Output of a DFT surrogate for real and hypothetical materials

[ML-r²SCAN+rVV10] SnO monolayer on a CoSi2(110) electrode: unrelaxed W_sep = 1.43 J m-2
[ML-r²SCAN+rVV10] PtS2 monolayer on an Al(110) electrode: unrelaxed W_sep = 1.01 J m-2
[ML-r²SCAN+rVV10] HfS2 monolayer on a Sb(0001) electrode: unrelaxed W_sep = 0.25 J m-2
[ML-r²SCAN+rVV10] monolayer α-In2Se3 (octahedral In down) on Sn(101): unrelaxed W_sep = 0.48 J m-2
[ML-r²SCAN+rVV10] BiOBr monolayer on a Cd(10-10) electrode: unrelaxed W_sep = 0.28 J m-2
[ML-r²SCAN+rVV10] SnS2 monolayer on a HfSiS electrode: unrelaxed W_sep = 0.24 J m-2
[ML-r²SCAN+rVV10] MoSSe monolayer (Se side down) on a HfN(100) electrode: unrelaxed W_sep = 1.19 J m-2
[ML-r²SCAN+rVV10] GaSe monolayer on a Ta2Se electrode: unrelaxed W_sep = 0.28 J m-2
[ML-r²SCAN+rVV10] monolayer Sb2Te3 on Ti(0001): unrelaxed W_sep = 4.03 J m-2
[ML-r²SCAN+rVV10] ZrS2 monolayer on a VTe2 electrode: unrelaxed W_sep = 0.28 J m-2
[ML-r²SCAN+rVV10] MoTe2 monolayer on a PdBi2 electrode: unrelaxed W_sep = 0.35 J m-2
[ML-r²SCAN+rVV10] WSi2N4 monolayer on an IrO2(110) electrode: unrelaxed W_sep = 0.55 J m-2
[ML-r²SCAN+rVV10] GaTe monolayer on a ZrC(100) electrode: unrelaxed W_sep = 0.44 J m-2
[ML-r²SCAN+rVV10] antimonene monolayer on a Ta(110) electrode: unrelaxed W_sep = 1.82 J m-2
[ML-r²SCAN+rVV10] PtS2 monolayer on a Zn(0001) electrode: unrelaxed W_sep = 0.58 J m-2
[ML-r²SCAN+rVV10] SnSe2 monolayer on a HfSiS electrode: unrelaxed W_sep = 0.26 J m-2
[ML-r²SCAN+rVV10] Sb2Te3 monolayer on a ZrN(100) electrode: unrelaxed W_sep = 1.27 J m-2
[ML-r²SCAN+rVV10] MoSSe monolayer (S side down) on a Zr(0001) electrode: unrelaxed W_sep = 3.19 J m-2
[ML-r²SCAN+rVV10] monolayer BiOCl on TiC(100): unrelaxed W_sep = 0.33 J m-2
[ML-r²SCAN+rVV10] h-BN monolayer on a Ga(010) electrode: unrelaxed W_sep = 0.22 J m-2
[ML-r²SCAN+rVV10] ZrSe3 monolayer on a Pt(110) electrode: unrelaxed W_sep = 2.15 J m-2
[ML-r²SCAN+rVV10] ZrS3 monolayer on a Rh(111) electrode: unrelaxed W_sep = 2.56 J m-2
[ML-r²SCAN+rVV10] GeS monolayer on a Zn(0001) electrode: unrelaxed W_sep = 0.54 J m-2
[ML-r²SCAN+rVV10] GaTe monolayer on an AuIn2(111) electrode: unrelaxed W_sep = 0.33 J m-2
[ML-r²SCAN+rVV10] SnS2 monolayer on a ZrC(100) electrode: unrelaxed W_sep = 0.92 J m-2
[ML-r²SCAN+rVV10] Sb2Te3 monolayer on a Mg(0001) electrode: unrelaxed W_sep = 0.75 J m-2
[ML-r²SCAN+rVV10] ZrNCl monolayer on a Tl(10-10) electrode: unrelaxed W_sep = 0.32 J m-2
[ML-r²SCAN+rVV10] GeSe monolayer on a Zn(10-10) electrode: unrelaxed W_sep = 0.56 J m-2
[ML-r²SCAN+rVV10] MoSSe monolayer (Se side down) on a Pb(110) electrode: unrelaxed W_sep = 0.42 J m-2
[ML-r²SCAN+rVV10] α-In2Se3 monolayer (tetrahedral In down) on a Sc(10-10) electrode: unrelaxed W_sep = 6.47 J m-2
[ML-r²SCAN+rVV10] GeS monolayer on a Pt(111) electrode: unrelaxed W_sep = 2.30 J m-2
[ML-r²SCAN+rVV10] InSe monolayer on a Bi(0001) electrode: unrelaxed W_sep = 0.25 J m-2